Machine-learning estimates, not calculations

{"compound": "GaInO4Zn", "space_group": "P2/m", "system": "B-N pair (B_{In}–N_{O}), alloy with ordered site occupancy", "method": "surrogate HSE", "remark": "shallow levels aren't counted", "transition level above valence band (+4/+3) [eV]": 1.22}
{"compound": "rutile O2Sn", "system": "Be-Ta pair (Be_{Sn}–Ta_{Sn})", "method": "surrogate HSE", "remark": "shallow levels aren't counted", "transition level above valence band (+1/0) [eV]": 0.67}
{"compound": "β-N4Si3", "system": "Be-Hf pair (Be_{Si}–Hf_{Si})", "method": "ML-estimated HSE", "remark": "shallow levels aren't counted", "transition level above valence band (-1/-2) [eV]": 1.54}
{"compound": "hafnon (HfO4Si)", "system": "Cl-Ni pair (Cl_{O}–Ni_{Hf})", "method": "ML-HSE", "remark": "shallow levels aren't counted", "transition level above valence band (+1/0) [eV]": 1.28}
{"compound": "4H-CSi", "space_group": "P6_3mc", "system": "F-Ga pair (F_{C}–Ga_{C})", "method": "ML-HSE", "remark": "shallow levels aren't counted", "transition level above valence band (0/-1) [eV]": 3.11}
{"compound": "wurtzite AlN", "space_group": "P6_3mc", "system": "Cd-Hf pair (Cd_{Al}–Hf_{Al})", "method": "surrogate HSE", "remark": "shallow levels aren't counted", "transition level above valence band (0/-1) [eV]": 5.34}
{"compound": "2H-Se2W", "system": "Al-P pair (Al_{W}–P_{Se})", "method": "estimated HSE", "remark": "shallow levels aren't counted", "transition level above valence band (0/-1) [eV]": 0.38}
{"compound": "argutite (GeO2)", "system": "As-Li pair (As_{Ge}–Li_{i})", "method": "estimated HSE", "remark": "shallow levels aren't counted", "transition level above valence band (+2/0) [eV]": 3.03}
{"compound": "alpha-Al2O3", "space_group": "R-3c", "system": "Si-Cu pair (Si_{Al}–Cu_{i})", "method": "ML-predicted HSE", "remark": "shallow levels aren't counted", "transition level above valence band (0/-2) [eV]": 7.22}
{"compound": "baddeleyite-type HfO2", "system": "Co-O pair (Co_{i}–O_{i})", "method": "ML-HSE", "remark": "shallow levels aren't counted", "transition level above valence band (+3/+2) [eV]": 1.38}
{"compound": "C-type O3Sc2", "system": "Mn-N pair (Mn_{Sc}–N_{O})", "method": "surrogate HSE", "remark": "shallow levels aren't counted", "transition level above valence band (+4/+3) [eV]": 0.7}
{"compound": "rock-salt MgO", "system": "Ni-Mn pair (Ni_{Mg}–Mn_{i})", "method": "surrogate HSE", "remark": "shallow levels aren't counted", "transition level above valence band (+4/+3) [eV]": 0.46}
{"compound": "zircon-type O4SiZr", "system": "F-Sr pair (F_{O}–Sr_{Si})", "method": "ML-estimated HSE", "remark": "shallow levels aren't counted", "transition level above valence band (-1/-3) [eV]": 6.22}
{"compound": "baddeleyite (O2Zr)", "system": "As-Lu pair (As_{Zr}–Lu_{Zr})", "method": "ML-predicted HSE", "remark": "shallow levels aren't counted", "transition level above valence band (+1/0) [eV]": 0.52}
{"compound": "diamond cubic Si", "space_group": "Fd-3m", "system": "substitutional Al atom paired with vanadium at an interstitial site", "method": "estimated HSE", "remark": "shallow levels aren't counted", "transition level above valence band (+1/0) [eV]": 0.88}
{"compound": "bixbyite In2O3", "space_group": "Ia-3", "system": "interstitial F next to interstitial O", "method": "ML-predicted HSE", "remark": "shallow levels aren't counted", "transition level above valence band (0/-1) [eV]": 1.52}
{"compound": "ordered Hf0.5Zr0.5O2", "space_group": "Pc", "system": "Fe-Cu pair (Fe_{Zr}–Cu_{i}), alloy with ordered site occupancy", "method": "ML-estimated HSE", "remark": "shallow levels aren't counted", "transition level above valence band (0/-1) [eV]": 3.03}
{"compound": "bixbyite O3Y2", "system": "C-P pair (C_{Y}–P_{O})", "method": "surrogate HSE", "remark": "shallow levels aren't counted", "transition level above valence band (+2/0) [eV]": 2.56}
{"compound": "β-Ga2O3", "space_group": "C2/m", "system": "Be on Ga's site next to interstitial C", "method": "ML-HSE", "remark": "shallow levels aren't counted", "transition level above valence band (+2/+1) [eV]": 0.68}
{"compound": "rhombohedral perovskite AlLaO3", "system": "Fe-Li pair (Fe_{La}–Li_{i})", "method": "ML-predicted HSE", "remark": "shallow levels aren't counted", "transition level above valence band (-1/-2) [eV]": 5.02}
{"compound": "hexagonal La2O3", "space_group": "P-3m1", "system": "W on La's site next to Zn on La's site", "method": "ML-HSE", "remark": "shallow levels aren't counted", "transition level above valence band (+3/+2) [eV]": 0.54}
{"compound": "zinc-blende Si0.5Ge0.5", "space_group": "F-43m", "system": "C-Be pair (C_{Si}–Be_{i}), alloy with ordered site occupancy", "method": "ML-predicted HSE", "remark": "shallow levels aren't counted", "transition level above valence band (+1/0) [eV]": 0.2}
{"compound": "quartz (O2Si)", "space_group": "P3_221", "system": "N-Zn pair (N_{O}–Zn_{Si})", "method": "surrogate HSE", "remark": "shallow levels aren't counted", "transition level above valence band (+2/+1) [eV]": 1.12}
{"compound": "zincite (OZn)", "system": "F-Ni pair (F_{O}–Ni_{i})", "method": "ML-HSE", "remark": "shallow levels aren't counted", "transition level above valence band (+2/+1) [eV]": 1.58}